Estimates, from a fitted model

For each compound: ML-estimated refractive index; ML-estimated band gap [eV]
monoclinic GdO₂H (P2₁/m): 1.91, 5.68
SrIrGa₂O₆: 1.96, 1.15
Mn₂TeO₆: 2.28, 1.96
Mo₃ZrZnO₁₂: 1.93, 3.33
MgSi₃H₃ClO₈: 1.53, 7.57
K₄F₂O: 1.44, 4.44
Ag₂Y₂O₂SeS: 2.52, 2.33
AuSn₂NaC₂: 3.07, 1.52
ordered ZnSe₀.₇₅S₀.₂₅: 2.42, 2.78
Ca2NbBiO6 (Fm-3m): 2.27, 2.93
CsYCuMo2O9: 1.92, 2.27
Lu2.4Tm0.6GaO6: 1.94, 5.26
Ca₃Cr₂Si₃Se₁₂: 2.69, 1.43
HgHSeCl: 2.18, 3.02
AlGd₃O₆: 1.94, 5.97
S3Sb4: 4.25, 0.95
NH₄NiF₃: 1.49, 4.79
Zn₃Al₂Si₃O₁₂: 1.77, 6.32
YbCsO₂: 1.91, 4.24
ZnBaK₂N₆O₁₂: 1.68, 3.04
triclinic Te₂Mo₃Se₇I₁₀ (P1̄): 3.25, 1.18
Ba₂H₂BiSeI₃: 2.47, 1.64
orthorhombic ReH₄ (Pbca): 2.15, 4.17
Cl₄Cu₂Pb: 2.14, 2.77
Pr₂GeS₄: 2.85, 2.15
rhombohedral As₂Ca₃O₈ (R3̄m): 1.74, 5.40
Cs₂P₆Pd: 2.67, 1.59
Dy₂Na₂Cs₂Se₂O₁₁: 1.69, 4.35
monoclinic GaPI₆ (C2/m): 2.49, 2.35
Al₃H₁₀Tl: 2.07, 3.71
KAs2H3O7: 1.59, 4.94
Fe1.05Mn0.01Ge0.96H6S0.1Se5.9: 2.32, 1.79